Estimates, from a fitted model

# ML-estimated band-gap energy [eV]
Fe0.96Co0.04S 0.74
GeS0.1Te0.9 0.68
TlZnAs 0.42
Hg3I1.95Br0.05O2 2.16
N1 O2 Pb1 Sb1 (I4/mmm, no. 139) 1.79
Li2Ti1.95Mn0.05O5 2.95
Cs4CoSn3F12 3.29
Hf0.32Ti0.68Se2 (P-3m1, no. 164) 0.15
Si0.9Ge0.1SbSe3 1.24
Br1 Cd3 P1 Se4 2.34
AgCr5O8 2.62
As4 Cr1 K7 0.48
Ag2 Be1 Ge1 S4 2.89
BaAl0.25Co0.75F5 3.29
Cs2Cd3Te3.84S0.16 (Ibam, no. 72) 2.43
Sn0.51Ca0.49S 1.58
TlBi0.9As0.1S2 0.88
Ti0.2Re0.8O2 0.83
Cd4Ti3O10 3.58
In0.91Ga0.09N (F-43m, no. 216) 1.08
Ag3 S4 Ta1 2.61
Ba1 Nb2 Se11 V2 0.39
Gd3Mo(ClO2)3 3.12
In6Se6.75Te0.25 1.06
GdYSe0.09O2.91 5.11
As2 Ba1 Mg1 Sr1 1.40
Br1 Cu1 H6 N1 O4 V6 1.56
KYb0.94Lu0.06Mo2O8 3.76
V1.8Nb0.2S5 0.76
Hf0.3Zr0.7Se3 1.07
La1.99Ba0.01O2S 4.55
In2GePbSe6 1.64